Machine-learning estimates, not calculations

estimated r2SCAN+rVV10 predicts that ThN(111) on Rh(111) has a work of separation of 5.3 J/m2.
estimated r2SCAN+rVV10 gives MgTiO3(01-12) on RbAgO(110) a work of separation of 0.62 J/m2.
estimated r2SCAN+rVV10 gives NbSe3(001) on Ni3Sn4(20-1) a work of separation of 0.94 J/m2.
estimated r2SCAN+rVV10 gives C2 Ni5Ge3(100) on Cmcm YSi(010) a work of separation of 3.16 J/m2.